# Approximate values from a learned model for materials that may not exist

Calculations on cubic Pd16S7(110) on top of orthorhombic BiInO3(010) with ML-r2SCAN+rVV10 with HSE06 band edges (remark: this method failed a lab check) yield an electron barrier height of 1.94 eV. Calculations on the (111) surface of Ir2Pd2O in P4/mmm with ML-DFT-r2SCAN yield a surface energy γ of 1.42 J/m^2. Calculations on the (110) surface of Mn2GeSe4 olivine with ML-DFT-r2SCAN yield an E_vac − E_VBM of 5.39 eV. Calculations on Cs2UI2Cl4 in I4/mmm with ML-r2SCAN+U and r2SCAN+U+rVV10 yield an ε_∞ of 3.09. Calculations on ScCo2 on 6H-SiC(0001) with ML-r2SCAN with HSE06 band edges (remark: this method failed a lab check) yield an electron barrier height of 1.10 eV. With ML-DFT-r2SCAN, we obtain for SiP in P2 an isotopically pure average lattice thermal conductivity at 300 K (r2SCAN, BTE) of 37 W/m-K. Calculations on Y4HfZn2Ga2 in P4/nmm with ML-DFT-r2SCAN yield an ω_p of 2.60 eV. Calculations on the W3Tl/a-SiO2 interface with ML-DFT-r2SCAN (remark: a learned potential made the glass; this method failed a lab check) yield a Φ_m,eff of 4.09 eV. Calculations on amorphous SiO2/HfO2 with a mixed-oxide dipole layer (50% Ca, 50% Na) with ML-DFT-r2SCAN (remark: a learned potential made the glass; this method failed a lab check; the HfO2 is largely crystalline) yield a threshold voltage shift of -1.264 V. Calculations on CaHfCl6 in P-31m with ML-DFT-HSE06 yield an estimated E_gap of 5.25 eV. With ML-r2SCAN with HSE06's shift, we obtain for a-Sn23.3Ge7Zn4.5O65.2 (remark: a learned potential made the glass; this method failed a lab check) an estimated E_Tauc of 2.40 eV. With ML-r2SCAN with HSE06's shift, we obtain for amorphous Hf56Te37Zr7 oxide (remark: a learned potential made the glass; this method failed a lab check) an estimated E_Tauc of 4.01 eV. Calculations on phosphorus in molybdenum at 550 K with ML-DFT-r2SCAN yield a GB segregation free energy of -1.82 eV. With ML-HSE06 with spin–orbit coupling, we obtain for the junction between Ga0.8125In0.1875N and GaN, (0001) orientation, at the in-plane lattice constant of In0.125Ga0.875N (remark: this method failed a lab check) a valence band step from GaN to In0.1875Ga0.8125N of 0.14 eV. With ML-r2SCAN with HSE06 band edges, we obtain for the As(i) defect in MgAs2O6 in P-31m (remark: further charges may be stable) an acceptor ionization energy (-/0) of 4.77 eV. Calculations on the (10-10) surface of CaFe2 in P63/mmc with ML-DFT-r2SCAN yield a ΔE_H* (r2SCAN) of -0.76 eV. With ML-DFT-r2SCAN, we obtain for amorphous Si55Al45 oxynitride with 50% N (remark: a learned potential made the glass) a static dielectric constant ε_0 of 8.1. With ML-r2SCAN+U, we obtain for YCrF6 in Fm-3m an effective mass of electrons of 2.01 m₀. Calculations on Zr2IrSi2 in Immm with ML-DFT-r2SCAN yield an ω_p of 3.62 eV. With ML-DFT-r2SCAN, we obtain for the (310) surface of GdZnGa3 in Pm-3m a surface energy γ of 0.87 J/m^2. Calculations on the Ti2N(101)/RuAl(110) interface with ML-r2SCAN+rVV10 (remark: this method failed a lab check) yield a work of separation of 3.50 J/m^2. With ML-DFT-HSE06, we obtain for Sb on Ge's site in MgCdGe2As4 in I-4 (remark: further charges may be stable) a transition level ε(0/+) measured from the VBM of 1.09 eV. Calculations on Pm-3m TmMg(100) on P4/nmm LiOH(001) with ML-r2SCAN+rVV10 with HSE06 band edges (remark: this method failed a lab check; 4f levels left out) yield an electron barrier height of 0.67 eV. With ML-r2SCAN with hybrid band edges, we obtain for amorphous Nb0.7Si0.3O1.43N0.61 on monolayer WS2 (remark: a learned potential made the glass; this method failed a lab check) an electron tunneling barrier of -0.02 eV. With ML-DFT-r2SCAN, we obtain for the (100) surface of RbPtHg3 in Pm-3m a WF of 3.09 eV. With ML-r2SCAN+rVV10, we obtain for hexagonal CdSe(10-10) covered by tetragonal MgF2(110) (remark: this method failed a lab check) a work of separation of 0.41 J/m^2. With ML-r2SCAN+rVV10 with HSE06 band edges, we obtain for Pm-3m YB6(110) on P-4m2 HgCdTe2(001) [zincblende (100)] (remark: this method failed a lab check) an electron barrier height of -0.27 eV. With ML-DFT-r2SCAN, we obtain for VPd9Bi2 in P4/mmm an estimated E_gap of 0.00 eV. Calculations on cubic CuBr(110) covered by trigonal CaZn2As2(0001) with ML-r2SCAN+rVV10 with HSE06 band edges yield a valence band step from CuBr to CaZn2As2 of 0.82 eV. Calculations on Ni(001) on NaF(110) (rock salt structure) with ML-r2SCAN+rVV10 with HSE06 band edges yield an electron barrier height of 3.16 eV. With ML-HSE06 with spin–orbit coupling, we obtain for the junction between In0.75Ga0.25As0.5625P0.4375 and GaAs0.5625P0.375Sb0.0625, (001) orientation, at the in-plane lattice constant of In0.25Ga0.75As (remark: this method failed a lab check) a valence band step from GaAs0.5625P0.375Sb0.0625 to In0.75Ga0.25As0.5625P0.4375 of -0.13 eV. With ML-DFT-r2SCAN, we obtain for LiN3 in Pa-3 a shear modulus G of 19.0 GPa.